Surrogate-model predictions

{"compound": "Ar (111) on a Sr2TiO4 (110) substrate", "method": "ML-estimated r²SCAN+rVV10", "work of separation W_sep [J/m^2]": 0.15}
{"compound": "InSb (110) on a RuSb2 (101) substrate", "method": "ML-estimated r²SCAN+rVV10", "work of separation W_sep [J/m^2]": 1.24}
{"compound": "TaNi2 (110) on a Sb2S3 (100) substrate", "method": "ML-estimated r²SCAN+rVV10", "remark": "this method failed a lab check: work of separation", "work of separation W_sep [J/m^2]": 2.35}
{"compound": "Mo (110) on a MgCl2 (0001) substrate", "method": "ML-estimated r²SCAN+rVV10", "remark": "this method failed a lab check: work of separation", "work of separation W_sep [J/m^2]": 0.26}
{"compound": "Co (0001)/YB6 (111) (calcium hexaboride type) stack", "method": "ML-estimated r²SCAN+rVV10", "remark": "this method has passed no lab check, and failed one on pairs that react", "work of separation W_sep [J/m^2]": 3.02}
{"compound": "CoAl (110)/B-terminated W2B (001) (CuAl2 type) stack", "method": "ML-estimated r²SCAN+rVV10", "remark": "this method has passed no lab check, and failed one on pairs that react", "work of separation W_sep [J/m^2]": 4.27}
{"compound": "hexagonal Co (10-10) on an YN (100) substrate", "method": "ML-estimated r²SCAN+rVV10", "remark": "this method failed a lab check: work of separation", "work of separation W_sep [J/m^2]": 1.47}
{"compound": "RuB2 (100) on a BiF3 (010) substrate", "method": "ML-estimated r²SCAN+rVV10", "remark": "this method failed a lab check: work of separation", "work of separation W_sep [J/m^2]": 1.08}
{"compound": "InSe (0001) [P6_3/mmc] on a hexagonal CdS (0001)A substrate", "method": "ML-estimated r²SCAN+rVV10", "work of separation W_sep [J/m^2]": 0.27}
{"compound": "Ru5Si3 (010) on a BaAg2 (011) substrate", "method": "ML-estimated r²SCAN+rVV10", "work of separation W_sep [J/m^2]": 2.12}
{"compound": "Fm-3m Co2FeSi(100) on Cmcm Sr3Sn2O7(100)", "method": "ML-estimated r²SCAN+rVV10", "remark": "this method failed a lab check: work of separation", "work of separation W_sep [J/m^2]": 1.95}
{"compound": "Pm-3m YB6(110) on P4/mbm V3B2(110)", "method": "ML-estimated r²SCAN+rVV10", "work of separation W_sep [J/m^2]": 4.64}
{"compound": "P63/mmc Er(10-11) on Pm-3m HfRu(110)", "method": "ML-estimated r²SCAN+rVV10", "work of separation W_sep [J/m^2]": 3.33}
{"compound": "ZrB12 (100) on a Ni2Ge (100) substrate", "method": "ML-estimated r²SCAN+rVV10", "work of separation W_sep [J/m^2]": 3.36}
{"compound": "tetragonal MoO2 (100) on an InS (010) substrate", "method": "ML-estimated r²SCAN+rVV10", "remark": "this method failed a lab check: work of separation", "work of separation W_sep [J/m^2]": 0.22}
{"compound": "Lu2Si2O7 (010) on a Cs2SnCl6 (111) substrate", "method": "ML-estimated r²SCAN+rVV10", "work of separation W_sep [J/m^2]": 0.69}
{"compound": "I-43d Sc4C3(100) on Ia-3 In2O3(100)", "method": "ML-estimated r²SCAN+rVV10", "work of separation W_sep [J/m^2]": 3.49}
{"compound": "IrO2 (101) on a Cu2GeTe3 (121) substrate", "method": "ML-estimated r²SCAN+rVV10", "work of separation W_sep [J/m^2]": 1.32}
{"compound": "BeO (10-10) on a RbAlF4 (100) substrate", "method": "ML-estimated r²SCAN+rVV10", "work of separation W_sep [J/m^2]": 0.68}
{"compound": "Na (110)/Sr-terminated SrHfO3 (101) (orthorhombic perovskite type) stack", "method": "ML-estimated r²SCAN+rVV10", "remark": "this method failed a lab check: a work of adhesion's change between two substrates", "work of separation W_sep [J/m^2]": 0.54}
{"compound": "Ni3Ge (110) on a GeAsSe (001) substrate", "method": "ML-estimated r²SCAN+rVV10", "remark": "this method failed a lab check: work of separation", "work of separation W_sep [J/m^2]": 2.06}
{"compound": "Pt3Si (11-1) on an As (0001) substrate", "method": "ML-estimated r²SCAN+rVV10", "work of separation W_sep [J/m^2]": 1.55}
{"compound": "Ti2C (110) on a Fe3O4 (110) substrate", "method": "ML-estimated r²SCAN+rVV10", "work of separation W_sep [J/m^2]": 6.55}
{"compound": "cubic ZrO2 (110) on a Lu2Ti2O7 (110) substrate", "method": "ML-estimated r²SCAN+rVV10", "work of separation W_sep [J/m^2]": 1.96}
{"compound": "W (110)/IrO2 (110) (rutile type) stack", "method": "ML-estimated r²SCAN+rVV10", "remark": "this method has passed no lab check, and failed one on pairs that react", "work of separation W_sep [J/m^2]": 4.22}
{"compound": "Cu3Au(111) on TiAl-ended Ti3AlN(001) (antiperovskite structure)", "method": "ML-estimated r²SCAN+rVV10", "remark": "this method has passed no lab check, and failed one on pairs that react", "work of separation W_sep [J/m^2]": 3.01}
{"compound": "Y5Ge3 (0001) on a CaMg2As2 (0001) substrate", "method": "ML-estimated r²SCAN+rVV10", "remark": "this method failed a lab check: work of separation", "work of separation W_sep [J/m^2]": 1.55}
{"compound": "Pm-3n Nb3Ge(100) on P2/c ScNbO4(110)", "method": "ML-estimated r²SCAN+rVV10", "remark": "this method failed a lab check: work of separation", "work of separation W_sep [J/m^2]": 2.38}
{"compound": "P63/mmc YSF(10-10) on Fm-3m LiF(100)", "method": "ML-estimated r²SCAN+rVV10", "work of separation W_sep [J/m^2]": 0.23}
{"compound": "Mg(0001) on LiTaO3(11−20) (lithium niobate structure)", "method": "ML-estimated r²SCAN+rVV10", "remark": "this method failed a lab check: a work of adhesion's change between two substrates", "work of separation W_sep [J/m^2]": 1.14}
{"compound": "I4/m Ti5Se4(100) on P6/mmm YSi2(11-20)", "method": "ML-estimated r²SCAN+rVV10", "work of separation W_sep [J/m^2]": 0.69}
{"compound": "Ga4GeO8 (001) on a TlBiS2 (10-14) substrate", "method": "ML-estimated r²SCAN+rVV10", "work of separation W_sep [J/m^2]": 0.57}